Estimated by a model fitted to DFT

Calculations on B on Al's site next to interstitial Cl in wurtzite AlN with ML-predicted HSE06 yield a pair binding energy at total charge +1 of 1.33 eV. With ML-HSE06, we obtain for Bi on the Ge sublattice immediately neighbouring Au substituting for Ge in diamond-cubic Ge a binding energy with pair and constituents neutral of 1.11 eV. With ML-predicted HSE06, we obtain for Y on the Ga sublattice adjacent to As on the Ga sublattice in zinc-blende GaAs a pair binding energy (As_Ga(0) + Y_Ga(0) → As_Ga–Y_Ga(0)) of 0.2 eV. Calculations on Be on Al's site next to interstitial C in rhombohedral LaAlO3 with ML-HSE06 yield a binding energy, neutral complex from neutral partners of 3.52 eV.